Calculated results with some random noise added

MoS2 (P63/mmc), B migration by the interstitial mechanism, bulk 2H, charge -1
functional: approximate HSE06
activation energy for migration (within the (0 0 1) plane): 1.77 eV

wurtzite AlN, Co in interstitial configuration, q = 0, unpaired electrons: 1
functional: approximate r2SCAN
remark: The lowest form's or the saddle's largest moves, in the smaller cell and then in HSE06, add up to over 0.8 Å, so HSE06's value is less sure
diffusion barrier (within the (0 0 1) plane): 0.57 eV

bulk 2H-WS2, +1 state of Ti interstitial, unpaired electrons: 3
functional: approximate r2SCAN
diffusion barrier (within the (0 0 1) plane): 0.99 eV

ZrO2 (P21/c), Au migration by the interstitial mechanism, monoclinic, charge -1
functional: approximate r2SCAN
remark: The r2SCAN search in 96 sites also met a path whose top is at only about 1.3 eV
migration barrier (within the (1 0 0) plane): 2.74 eV

germanium, +1 state of mobile interstitial Ta, unpaired electrons: 2
functional: approximate r2SCAN
migration barrier (in all three dimensions): 1.12 eV

Co, substitutional Ag on the Co sublattice diffusing with a Co vacancy, hcp
functional: approximate r2SCAN
migration barrier (within the (0 0 1) plane): 0.65 eV

TiN (Fm-3m), H migration by the interstitial mechanism, rock-salt
functional: approximate r2SCAN
migration enthalpy (in all three dimensions): 0.18 eV